Machine-learning estimates for materials that may not exist.

ML-DFT (r2SCAN) run on orthorhombic AcBe3H9 (C222_1) finished: electronic permittivity by r2SCAN = 3.72
ML-r2SCAN+rVV10 run on trigonal Sb2F (01-11) (P-3m1) finished: work function = 4.51 eV
ML-DFT (r2SCAN) run on rhombohedral HgZr4N3 (01-18) (R-3m) finished: work function = 2.93 eV
ML-DFT (r2SCAN) run on orthorhombic Ce2Y2UO10 (F222) finished: predicted band gap = 1.92 eV